Properties predicted by machine learning for materials that may not exist (not simulated directly)

LuNbO4 (lutetium niobate) (I4_1/a), Ru dopant on a Nb site (Ru_Nb) | ML-r²SCAN with HSE06 band edges (remark: further charges may be stable) | (+1/0) charge transition level above the VBM: 1.92 eV
ordered In0.25Al0.75P (P-43m), In vacancy (V_In) | an ML model of the study of a defect (r²SCAN, against HSE06's band edges, with one trapped carrier's self-interaction removed) (remark: further charges may be stable) | energy of formation of the defect with the Fermi energy at the gap centre, in the growth limit that favours it: 3.66 eV
Hf2PtAu intermetallic (Fm-3m) | ML-r2SCAN | plasma energy: 6.08 eV
amorphous Zr97Ti3 oxide | ML-r2SCAN (remark: a learned potential made the glass) | static dielectric constant ε0: 24.4
largely disordered CaZr on amorphous ZrO2 | ML-r2SCAN (remark: a learned potential made the glass; this method failed a lab check) | eWF: 3.52 eV
monolayer GaS/As(0001) interface | ML-r²SCAN+rVV10 | work per unit area to rigidly separate the interface: 0.22 J/m²
solid solution of calcium in copper at a temperature of 750 K | ML-r2SCAN | free energy change per solute atom on segregation from the bulk to grain boundaries: -1.34 eV
BAu6Pd4 (P1) | ML-r2SCAN | ΔHf: -0.06 eV atom⁻¹
CdBaGeS4 (Ama2) | ML-r²SCAN+rVV10 | predicted bandgap: 2.77 eV
SmLaCs6Sb4O12 (P-3m1) | ML-r²SCAN+rVV10 (remark: 4f levels left out) | predicted bandgap: 3.29 eV
rhombohedral Ba2BiSbO6(10-14) covered by tetragonal Dy2O2Te(103) | ML-r²SCAN+rVV10 with HSE06 band edges (remark: 4f levels left out) | ΔEv (film relative to the substrate): 1.28 eV
ZnGe8S (Imm2), (031) surface, from the bulk band edges | ML-HSE06 | valence band maximum below the vacuum level: 4.85 eV
lanthanum oxide (La8O13) (R-3) | ML-r²SCANh | electronic dielectric constant: 4.09
amorphous 58.7Nb2O5·41.3TiO2 | ML-r2SCAN (remark: a learned potential made the glass) | static dielectric constant ε0: 26.2
ZnTe/Cd0.5625Mg0.4375Se interface, strained to InP (001) | ML-HSE06 + SOC (remark: this method failed a lab check) | ΔEc (second layer relative to the first layer): -1.12 eV
c-BN(110) covered by YNi3 | ML-r2SCAN | specific interfacial energy: 3.18 J/m²
BaAu2SiCaS3 (P1) | ML-r²SCAN and r²SCAN+rVV10 | static dielectric constant: 13.8
3C-SiC(110) covered by ZrC | ML-r2SCAN | specific interfacial energy: 2.72 J/m²
mercury beryllium telluride (HgBe7Te8) (P1), Te vacancy (V_Te) | ML-DD-RSH-CAM (remark: further charges may be stable) | acceptor ionization energy (0/−1): 1.79 eV
amorphous Sc61La20Al19 oxynitride with 36% N | ML-HSE06 (remark: a learned potential made the glass) | predicted energy gap including band tails: 3.57 eV
Rh3IrB3 (R-3) | ML-r2SCAN | plasma energy: 3.36 eV
BaMo4O16P2 (I-42m), Nb dopant on a Mo site (Nb_Mo) | ML-r²SCAN with HSE06 band edges (remark: further charges may be stable) | (+1/0) charge transition level above the VBM: 0.86 eV
amorphous Te38Se34Si28 oxide | ML-r²SCAN+rVV10 (remark: a learned potential made the glass) | density: 4.39 g/cm3
ScVO4 (I41/amd), interstitial V, in the growth that favours it most | ML-r²SCAN with HSE06 band edges (remark: further charges may be stable) | defect formation energy at mid-gap: -0.04 eV